Estimated by a model fitted to DFT

RbHoSe2(0001)/manganese dioxide (100) interface
functional: ML-r2SCAN+rVV10
work of separation: 0.5 J/m2

strontium(0001)/dinickel germanide (101) interface
functional: ML-r2SCAN+rVV10
work of separation: 2.1 J/m2

Ca2PI(0001)/hexagonal cadmium selenide (11-20) interface
functional: ML-r2SCAN+rVV10
work of separation: 0.3 J/m2

tantalum(110)/Sc-terminated aluminium diboride-type scandium diboride (0001) interface
functional: ML-r2SCAN+rVV10
remark: this method has passed no lab check, and failed one on pairs that react
work of separation: 3.6 J/m2

P-3m1 NiTe2(0001) on C2/c LaNbO4(110)
functional: ML-r2SCAN+rVV10
remark: this method failed a lab check: work of separation
work of separation: 0.4 J/m2

tantalum(110)/cobalt distannide (100) interface
functional: ML-r2SCAN+rVV10
work of separation: 2.8 J/m2

palladium(100)/gold(110) interface
functional: ML-r2SCAN+rVV10
work of separation: 2.8 J/m2

germanium(100)/silver bromide (110) interface
functional: ML-r2SCAN+rVV10
work of separation: 1.2 J/m2

FeNi3(110)/t-ZrO2(100) interface
functional: ML-r2SCAN+rVV10
remark: this method failed a lab check: work of separation
work of separation: 2.5 J/m2

tantalum trisulfide (10-2)/lithium hydroxide (001) interface
functional: ML-r2SCAN+rVV10
remark: this method failed a lab check: work of separation
work of separation: 0.2 J/m2

AlGaN2(100) [wurtzite (11-20)]/Zn2PN3(100) interface
functional: ML-r2SCAN+rVV10
work of separation: 4.2 J/m2

ytterbium(111)/YCu5(0001) interface
functional: ML-r2SCAN+rVV10
work of separation: 2.4 J/m2

cerium(001)/rock salt-type lithium chloride (001) interface
functional: ML-r2SCAN+rVV10
remark: this method failed a lab check: a work of adhesion's change between two substrates
work of separation: 0.4 J/m2

P-6m2 WC(10-11) on Fddd Ag2SO4(001)
functional: ML-r2SCAN+rVV10
remark: this method failed a lab check: work of separation
work of separation: 2.2 J/m2

gold(100)/Pd4Se(001) interface
functional: ML-r2SCAN+rVV10
work of separation: 2.9 J/m2

tantalum triselenide (001)/vanadium monoboride (010) interface
functional: ML-r2SCAN+rVV10
work of separation: 2.5 J/m2

P63/mcm Hf5Ge3(0001) on P63/mcm Zr5Al3C(0001)
functional: ML-r2SCAN+rVV10
work of separation: 4.6 J/m2

pentatantalum trisilicide (110)/TbNiSb(110) interface
functional: ML-r2SCAN+rVV10
remark: this method failed a lab check: work of separation
work of separation: 3 J/m2

Zr5Te4(110)/zirconium dodecaboride (100) interface
functional: ML-r2SCAN+rVV10
work of separation: 1.9 J/m2

β-Co(100)/Gd3NbO7(010) interface
functional: ML-r2SCAN+rVV10
remark: this method failed a lab check: work of separation
work of separation: 1.1 J/m2

barium hexafluorotitanate (10-10)/strontium telluride (100) interface
functional: ML-r2SCAN+rVV10
work of separation: 0.3 J/m2

niobium-germanium(100)/magnesium ditelluride (100) interface
functional: ML-r2SCAN+rVV10
remark: this method failed a lab check: work of separation
work of separation: 2.5 J/m2

Cu3Au(100)/calcium titanate (010) interface
functional: ML-r2SCAN+rVV10
remark: this method failed a lab check: work of separation
work of separation: 1.7 J/m2

niobium carbide (100)/nickel monosilicide (001) interface
functional: ML-r2SCAN+rVV10
work of separation: 2.2 J/m2

P4/mmm MnPt(101) on C2/m Nb6C5(021)
functional: ML-r2SCAN+rVV10
work of separation: 3.4 J/m2

NdZn(100)/NbPd3(001) interface
functional: ML-r2SCAN+rVV10
work of separation: 3.6 J/m2

tungsten disilicide (110)/titanium aluminide (001) interface
functional: ML-r2SCAN+rVV10
work of separation: 5 J/m2

Nb3Au(100)/ZrRu(100) interface
functional: ML-r2SCAN+rVV10
work of separation: 4.9 J/m2

P-3m1 TiSe2(0001) on R-3m KNdS2(10-11)
functional: ML-r2SCAN+rVV10
remark: this method failed a lab check: work of separation
work of separation: 0.3 J/m2

tantalum disilicide (10-10)/tantalum hemicarbide (0001) interface
functional: ML-r2SCAN+rVV10
work of separation: 4.4 J/m2

Y4C5(110)/dicobalt silicide (100) interface
functional: ML-r2SCAN+rVV10
work of separation: 3.4 J/m2

I4/m Nb5Se4(110) on I4/mmm BaO2(110)
functional: ML-r2SCAN+rVV10
remark: this method failed a lab check: work of separation
work of separation: 1.6 J/m2